Surrogate-model predictions

theta-Al2O3 [C2/m], Li-on-Al substitution and F on the O sublattice side by side; surrogate HSE06; binding energy of the pair in charge state 0 1.4 eV
4H-SiC [P63mc], Sb in place of one C atom beside N at a Si site; ML-predicted HSE06; binding energy (attraction positive) for N_Si(0) + Sb_C(+1) → N_Si–Sb_C(+1) 1.57 eV
wurtzite GaN, Re_Ga-Zn_Ga pair; ML-HSE06; binding energy (positive if they attract) (between neutral defects) 2.85 eV
monoclinic HfO2, Cu interstitial paired with a K atom at an interstitial site; ML-predicted HSE06; energy gain upon Cu_i(+2) + K_i(+1) → Cu_i–K_i(+3) -0.29 eV